Estimates, from a fitted model

For each compound: ML-estimated electrical resistivity [μΩ cm]; ML-estimated formation enthalpy [eV per atom]; ML-estimated T_m [K]; ML-estimated thermal conductivity [W m⁻¹ K⁻¹]; ML-estimated compression modulus [GPa]
Cu0.76Mn3N0.87Rh0.24: 115 -0.28 1387 9.5 127
La0.04Ce2.96InC0.934N0.025: 172 -0.53 1490 1.49 57
TiPtSb: 198 -0.75 1636 4.52 136
Cd0.94Zn0.06: 9.9 -0.01 551 75 46.5
MnCo0.51Fe0.49Sb (F-43m): 230 -0.17 1216 5.9 88
V0.6Mn0.4Sb: 120 -0.21 1324 9.4 74
Ga3Eu2C: 225 -0.53 1315 2.87 63
Ru0.8Al0.2: 38.3 -0.16 2033 25.5 262
V2Ga2Tb (P-3m1): 89 -0.42 1675 7.9 104
CoAl4ErGe2: 44.7 -0.52 1396 20.0 97
MoRh (P6/mmm): 14.0 -0.18 2192 60 267
Sn5In: 20.6 -0.04 479 36.8 48.2
BaScAs: 188 -1.1 1826 1.83 43.1
Ge4Pt: 64 -0.22 914 13.7 117
Rh5Ge: 51 -0.18 1693 17.4 241